Rough figures, taken from calculations and perturbed at random.

For a system consisting of the Ga-doped a-Co0.50Si0.50/Si contact (sample 3, dopant on Si site 4 in plane 3, with 4 Si neighbors), the approximate r2SCAN (VASP, unrelaxed) change in electron Schottky barrier height is 0.4 eV.
We report the approximate r²SCAN binding energy (> 0 is attractive) for (Ge_Ga-Zn_Ga)^{••} formed from Ge_Ga^{•} + Zn_Ga^{•} for a Ge dopant on a Ga site next to a Zn dopant on a Ga site in β-Ga2O3 as about -0.30 eV.
With the approximate r2SCAN+rVV10 with HSE06 band edges functional, the valence-band edge of InSe above that of GeS for GeS on InSe (remark: this method failed a lab check: barrier for holes) works out to -1.04 eV.
The binding energy (> 0 is attractive) for (As_N-F_i)^{•} formed from As_N^{×} + F_i^{•} obtained with approximate r²SCAN for As on N's site next to interstitial F in wurtzite GaN (P63mc) (remark: the host may rearrange around As_N–F_i(+1); As_N–F_i can rearrange into a lower defect; F_i can rearrange into a lower defect) is about 1.41 eV.
Modelling K migration by the interstitial mechanism in AlN (P63mc, wurtzite, charge +1) (remark: r2SCAN's barrier changed by +0.34 eV from the smaller supercell to the larger, so it may not be converged in the cell's size) with approximate r²SCAN, one finds that the E_m in the (0 0 1) plane is about 1.2 eV.
At the approximate r2SCAN+rVV10 with HSE06 band edges level, the valence-band edge of PtO2 above that of LaAlO3 for the PtO2(110)/cubic LaAlO3(110) heterojunction is 1.09 eV.
Method: approximate r²SCAN; property: metastable (0/1+) level relative to the valence band maximum; structure: a S dopant on a P site next to a S dopant on a P site in zinc-blende GaP (remark: the host may rearrange around S_P–S_P(0)); value: 1.2 eV.
If approximate HSE06 is used for an Al dopant on a Zn site next to a Cl dopant on an O site in wurtzite ZnO, the resulting binding energy (> 0 is attractive) for neutral defects is about -1.23 eV.
